Estimated by a model fitted to DFT

cubic BAs (space group F-43m), Ga on B's site next to Re on B's site
functional: ML-predicted HSE06 hybrid DFT
remark: shallow levels aren't counted
transition level ε(+2/+1) measured from the VBM: 0.54 eV

diamond cubic Si (space group Fd-3m), As on Si's site next to interstitial Cu
functional: ML-estimated HSE06 hybrid DFT
remark: shallow levels aren't counted
transition level ε(+2/+1) measured from the VBM: 0.57 eV

monoclinic zirconium oxide, complex formed by interstitial vanadium and Li replacing Zr
functional: surrogate HSE06 hybrid DFT
pair binding energy (neutral defects, energy released on pairing): 8.48 eV

4H-silicon carbide, C–Sc defect pair (C_i–Sc_C)
functional: ML-predicted HSE06 hybrid DFT
remark: shallow levels aren't counted
transition level ε(+3/+2) measured down from the CBM: 2.49 eV

monoclinic InGaZnO4 (IGZO) (space group P2/m), W–P defect pair (W_Ga–P_Ga), modeled as an ordered alloy
functional: surrogate HSE06 hybrid DFT
remark: shallow levels aren't counted
transition level ε(+3/+2) measured down from the CBM: 0.48 eV

HfZrO4 (space group Pc), Mg on Hf's site next to interstitial Fe, an ordered alloy
functional: ML-estimated HSE06 hybrid DFT
pair binding energy (neutral defects, energy released on pairing): 5.58 eV

hexagonal lanthanum(III) oxide, Cu–F defect pair (Cu_i–F_O)
functional: ML-predicted HSE06 hybrid DFT
pair binding energy (neutral defects, energy released on pairing): 1.12 eV

wurtzite aluminum nitride, Na–vacancy defect pair (Na_i–Vac_N)
functional: estimated HSE06 hybrid DFT
pair binding energy (Vac_N••• + Na_i• ⇌ (Vac_N–Na_i)••••, energy released on pairing): -1.25 eV

bixbyite In2O3 (space group Ia-3), C on O's site next to Ca on In's site
functional: ML-estimated HSE06 hybrid DFT
remark: shallow levels aren't counted
transition level ε(+5/+3) measured from the VBM: 2.01 eV

monoclinic hafnium dioxide, Y–In defect pair (Y_Hf–In_Hf)
functional: ML-estimated HSE06 hybrid DFT
pair binding energy (In_Hf• + Y_Hf× ⇌ (In_Hf–Y_Hf)•, energy released on pairing): 0.99 eV

zinc blende cadmium telluride, Mg–Ga defect pair (Mg_Cd–Ga_Te)
functional: estimated HSE06 hybrid DFT
remark: shallow levels aren't counted
transition level ε(+3/+1) measured from the VBM: 0.08 eV

wurtzite gallium(III) nitride (space group P63mc), Hf–As defect pair (Hf_Ga–As_Ga)
functional: ML-HSE06 hybrid DFT
pair binding energy (As_Ga•• + Hf_Ga• ⇌ (As_Ga–Hf_Ga)•••, energy released on pairing): -0.81 eV

alpha-quartz SiO2 (space group P3221), P on Si's site next to interstitial Be
functional: ML-estimated HSE06 hybrid DFT
pair binding energy (neutral defects, energy released on pairing): 1.47 eV

zinc blende gallium(III) arsenide, Sr–P defect pair (Sr_Ga–P_Ga)
functional: ML-estimated HSE06 hybrid DFT
pair binding energy (P_Ga•• + Sr_Ga′ ⇌ (P_Ga–Sr_Ga)•, energy released on pairing): 0.92 eV

2H-WSe2 (space group P63/mmc), Al on W's site next to Sb on W's site
functional: estimated HSE06 hybrid DFT
pair binding energy (Al_W× + Sb_W′ + h⁺ ⇌ (Al_W–Sb_W)×, energy released on pairing): 0.34 eV

α-Al2O3 (space group R-3c), Ga on Al's site next to Sr on Al's site
functional: estimated HSE06 hybrid DFT
pair binding energy (Ga_Al× + Sr_Al• ⇌ (Ga_Al–Sr_Al)•, energy released on pairing): 0.17 eV